These calculated values have been blurred a little, so none is exact

{"compound": "hexagonal GeO2", "system": "Al on Ge's site next to Al on Ge's site", "method": "approximate HSE06", "remark": "the host may rearrange around Al_Ge–Al_Ge(0)", "binding energy (positive if they attract) (between neutral defects) [eV]": 0.31}
{"compound": "bixbyite Y2O3", "system": "vacancy left by a missing O atom paired with Si at a site normally held by Y at nearest-neighbour distance", "method": "approximate HSE06", "binding energy (attraction positive) for Si_Y(+1) + v_O(+1) → Si_Y–v_O(+2) [eV]": 1.03}
{"compound": "c-Si", "system": "complex of Te on the Si site and a Cl_i interstitial", "method": "approximate HSE06", "binding energy with pair and constituents neutral [eV]": 1.09}
{"compound": "β-Si3N4", "system": "Ge_Si-V_Si complex", "method": "approximate HSE06", "remark": "Ge_Si–v_Si can rearrange into a lower defect; v_Si can rearrange into a lower defect", "fixed-charge binding energy for Ge_Si(0) + v_Si(0) → Ge_Si–v_Si(0) [eV]": -0.18}
{"compound": "α-Al2O3", "system": "substitutional magnesium on the aluminum sublattice next to magnesium in place of one aluminum atom", "method": "approximate HSE06", "binding energy of the complex formed via Mg_Al(-1) + Mg_Al(-1) → Mg_Al–Mg_Al(-2) [eV]": -0.61}
{"compound": "monoclinic ZrO2", "system": "complex of Si at a Zr site and Ta at a Zr site", "method": "approximate HSE06", "defect-pair binding energy for Si_Zr(-1) + Ta_Zr(0) → Si_Zr–Ta_Zr(-1) [eV]": 0.57}
{"compound": "wurtzite GaN", "space_group": "P63mc", "system": "Mn on Ga's site next to interstitial Be", "method": "approximate HSE06", "binding energy of the neutral pair [eV]": 2.42}
{"compound": "monoclinic HfO2", "space_group": "P21/c", "system": "substitutional N on the O sublattice next to a vacancy on the O site", "method": "approximate HSE06", "binding energy of the pair in charge state +3 [eV]": 0.65}
{"compound": "β-Ga2O3", "system": "complex of a H_i interstitial and an extra, interstitial oxygen atom", "method": "approximate HSE06", "remark": "the host may rearrange around H_i–O_i(0)", "binding energy for all-neutral constituents [eV]": 1.65}
{"compound": "α-quartz SiO2", "system": "N on O's site next to Zr on Si's site", "method": "approximate HSE06", "binding energy (positive if they attract) (between neutral defects) [eV]": 0.1}
{"compound": "4H-SiC", "system": "nearest-neighbor pair of a F interstitial and a P_C substitution", "method": "approximate HSE06", "binding energy (positive if they attract) (between neutral defects) [eV]": 4.57}
{"compound": "bulk 2H-MoS2", "system": "1NN complex of a single P atom replacing S with W at a site normally held by Mo", "method": "approximate HSE06", "charge-neutral pair binding energy [eV]": -0.24}
{"compound": "cubic BAs", "space_group": "F-43m", "system": "As on B's site next to Be on B's site", "method": "approximate HSE06", "binding energy (positive if they attract) (As_B(0) + Be_B(-1) → As_B–Be_B(-1)) [eV]": 0.23}
{"compound": "hexagonal La2O3", "space_group": "P-3m1", "system": "complex of nitrogen replacing an oxygen atom and a vacancy on the oxygen site", "method": "approximate HSE06", "remark": "a level of N_O–v_O may be missing", "energy lowering upon pairing, N_O(-1) + v_O(-2) → N_O–v_O(-3) [eV]": -0.06}
{"compound": "rhombohedral perovskite LaAlO3", "system": "Mg at a site normally held by Al as a nearest neighbour of a single H interstitial", "method": "approximate HSE06", "Fermi-level-dependent binding energy at mid-gap [eV]": 0.61}
{"compound": "InGaZnO4", "space_group": "P2/m", "system": "N_O-V_O pair, an ordered alloy", "method": "approximate HSE06", "binding energy (positive if they attract) (N_O(-1) + v_O(0) → N_O–v_O(-1)) [eV]": 0.32}